Estimates, from a fitted model

# ML-estimated elastic constant C44 [GPa]
VGa₂ 75
Dy₀.₃₁Lu₀.₆₉VO₄ 48.1
Pt0.2Rh0.8 161
SrLiF3 50
cubic Nb₀.₉Ta₀.₁Ga₀.₈₈ (Fm3̄m) 90
Ce₂Y₂Mo₂O₁₁ 52
cubic MnB₂O₄ (Fd3̄m) 99
Mn₀.₀₅Cr₀.₉₅ 106
MnGeCl₆ 8.6
Eu3TiZn3Si4 49.2
Ti0.42Al1.58 77
Fe2S3 50.0
Al₀.₇₉Pt₃.₂₁ 94
Ru₀.₃₂Rh₀.₆₈ 177
cubic Ni₀.₄₉Pd₀.₅₁ (Fm3̄m) 101
ZrBr₂.₈₅Cl₀.₀₂ 8.8
hexagonal Al₁.₉₅Sn₀.₀₅ (P6₃/mmc) 29.9
Pd₀.₉₉Ir₀.₀₁ 77
Ba₃Co₄Si₃SO₁₂ 41.1
Fe₄MoC₃ 98
Sr₄Cu₃F₁₄ 27.7
MgNi₃ 76
CrBaNi₂ 10.0
MgPbS₃ 28.2